# A fitted model's guesses for materials that may not exist

[ML-DFT-HSE06] amorphous La81Ge19 oxynitride with 27% N (remark: a learned potential made the glass): estimated energy gap including band tails = 3.46 eV
[ML-DFT-HSE06] amorphous Ta56As44 oxynitride with 22% N (remark: a learned potential made the glass): estimated energy gap including band tails = 3.37 eV
[ML-DFT-r2SCAN] amorphous Si90Sr10 oxynitride with 40% N (remark: a learned potential made the glass): estimated energy gap including band tails = 3.40 eV
[ML-DFT-HSE06] amorphous gallium-germanium-antimony-selenium (25 at.% Ga, 11 at.% Ge, 12 at.% Sb and 52 at.% Se) (remark: a learned potential made the glass): estimated energy gap excluding band tails = 2.08 eV
[ML-r²SCAN+D3] amorphous arsenic-selenium-sulfur (23 at.% As, 36 at.% Se and 41 at.% S) (remark: a learned potential made the glass): estimated energy gap excluding band tails = 1.86 eV
[ML-r²SCAN+D3] amorphous silicon-selenium-sulfur (22 at.% Si, 4 at.% Se and 74 at.% S) (remark: a learned potential made the glass): estimated energy gap excluding band tails = 2.76 eV
[ML-DFT-r2SCAN] amorphous Si19.4Ta15.2O42.5N22.9 (remark: a learned potential made the glass): estimated energy gap including band tails = 2.41 eV
[ML-DFT-HSE06] amorphous (Al0.82Sc0.18)2O3 (remark: a learned potential made the glass): estimated energy gap including band tails = 5.33 eV
[ML-DFT-HSE06] amorphous silicon-antimony-selenium (27 at.% Si, 30 at.% Sb and 43 at.% Se) (remark: a learned potential made the glass): estimated energy gap excluding band tails = 1.79 eV
[ML-DFT-r2SCAN] amorphous Sr-Si-Al-O (cation ratio Sr:Si:Al = 38:36:26) (remark: a learned potential made the glass): estimated energy gap including band tails = 4.21 eV
[ML-r²SCAN+D3] amorphous germanium-antimony-tellurium (11 at.% Ge, 29 at.% Sb and 60 at.% Te) (remark: a learned potential made the glass): estimated energy gap excluding band tails = 0.96 eV
[ML-r²SCAN+D3] amorphous germanium-silicon-antimony-selenium (9 at.% Ge, 6 at.% Si, 27 at.% Sb and 58 at.% Se) (remark: a learned potential made the glass): estimated energy gap excluding band tails = 1.70 eV
[ML-r²SCAN+D3] amorphous gallium-arsenic-antimony (21 at.% Ga, 30 at.% As and 49 at.% Sb) (remark: a learned potential made the glass): estimated energy gap excluding band tails = 1.21 eV
[ML-r²SCAN+D3] amorphous Ga29Se71 (remark: a learned potential made the glass): estimated energy gap excluding band tails = 1.46 eV
[ML-DFT-HSE06] glassy Si₀.₇₄Mg₀.₂₆OxNy (N/(N+O) = 0.3) (remark: a learned potential made the glass): estimated energy gap including band tails = 4.45 eV
[ML-r²SCAN+D3] amorphous silicon-antimony-tellurium-selenium (6 at.% Si, 5 at.% Sb, 76 at.% Te and 13 at.% Se) (remark: a learned potential made the glass): estimated energy gap excluding band tails = 0.96 eV
[ML-DFT-HSE06] amorphous Si-Ta-Mg-O (cation ratio Si:Ta:Mg = 48:35:17) (remark: a learned potential made the glass): estimated energy gap including band tails = 4.99 eV
[ML-DFT-HSE06] amorphous Sr14.9Y12.3Si12.7Mg2.5O50.1N7.5 (remark: a learned potential made the glass): estimated energy gap including band tails = 4.04 eV
[ML-DFT-r2SCAN] amorphous Ir56Mg40Ti4 oxide (remark: a learned potential made the glass): estimated energy gap including band tails = 2.67 eV
[ML-r²SCAN+D3] amorphous gallium-germanium-arsenic-antimony-sulfur (7 at.% Ga, 18 at.% Ge, 7 at.% As, 21 at.% Sb and 47 at.% S) (remark: a learned potential made the glass): estimated energy gap excluding band tails = 1.57 eV
[ML-DFT-HSE06] amorphous Al-Si-Nb-O (cation ratio Al:Si:Nb = 62:32:6) (remark: a learned potential made the glass): estimated energy gap including band tails = 4.83 eV
[ML-DFT-r2SCAN] amorphous Ti60Si40 oxynitride with 40% N (remark: a learned potential made the glass): estimated energy gap including band tails = 1.90 eV
[ML-DFT-r2SCAN] amorphous Y29Si8.4Ta2.4O48.2N12 (remark: a learned potential made the glass): estimated energy gap including band tails = 3.32 eV
[ML-DFT-HSE06] amorphous Sc-doped SiO2 (5 cation % Sc) (remark: a learned potential made the glass): estimated energy gap including band tails = 6.26 eV